Neither calculated nor measured, every value below is a machine-learned model's estimate of what the named method would find. Some random noise has been added.

Property: association energy for neutral defects (positive means attraction); system: Cl on Si's site next to interstitial Co in diamond cubic Si (Fd-3m); ML-HSE06 value: 1.8 eV.
Note that the ML-HSE06 trapping energy (energy released when the neutral cluster binds one more neutral interstitial) for diamond cubic Si (Fd-3m) containing molybdenum at an interstitial site attached to a cluster of two B substituted next to a vacancy is about 4.0 eV.
As for the dopant-decorated vacancy S2InV in diamond-cubic Ge, the total binding energy (fully separated minus clustered, neutral charge states throughout) with ML-HSE06 comes out at 5.5 eV.
In this work, the E_bind (neutral pair from neutral constituents, isolated defects minus complex) for the complex formed by a nickel interstitial and a chlorine interstitial in Si at the ML-HSE06 level is 0.5 eV.
